Estimates, from a fitted model

For each compound: ML-estimated lattice constant a [angstroms]; ML-estimated Debye temperature [K]
P6/mmm Cu$_3$Ni$_2$Y, 4.86, 373
P4/mbm AuNi$_2$Dy$_2$, 7.3, 232
I4$_1$/a HLaS$_2$O$_8$, 6.19, 383
P-3m1 Cs2LiAlF6, 6.9, 262
P6$_3$mc Gd$_4$S$_3$NCl$_3$, 9.5, 248
I$\bar{4}$3m Nb$_{24}$Bi$_5$, 8.7, 270
I41md NbSb, 3.69, 357
P4/nmm PdDySb$_2$, 4.30, 221
I4/mmm YbZn4Ge8, 7.1, 268
pyrochlore Pb$_2$Eu$_2$O$_7$, 10.9, 351
R$\bar{3}$c La$_{0.75}$Sr$_{0.25}$Fe$_{0.89}$Ni$_{0.11}$O$_3$, 5.23, 465
P$\bar{3}$m1 SnMn$_3$Na$_2$As$_4$, 4.16, 225
R$\bar{3}$c TaCsSr$_3$O$_6$, 8.8, 314
I4/mcm Ti$_{4.72}$Nb$_{0.28}$Si$_3$, 7.6, 565
R3m Ge$_2$Te$_{0.8}$SeS$_{0.2}$, 4.19, 206
F$\bar{4}$3m Mn$_{0.1}$Mg$_{0.9}$S, 7.3, 479
P4$_2$/mnm Cs$_{0.8}$Al$_{0.2}$Ag$_5$Se$_3$, 14.1, 147
Im-3 Ca0.85Ir4As11.95In0.05, 8.6, 310
R$\bar{3}$c RhCoSr$_3$O$_6$, 10.0, 344
Fm$\bar{3}$m RuMnBa$_2$O$_6$, 7.3, 392
P4/mbm CdNd$_2$Si$_2$, 7.3, 322
P$\bar{3}$m1 Mo$_2$NaO$_8$Tb, 6.6, 338
Im$\bar{3}$ BiAg$_{2.78}$Ca$_{4.22}$S$_{12}$, 10.3, 258
R-3m Sr2PCl, 4.45, 269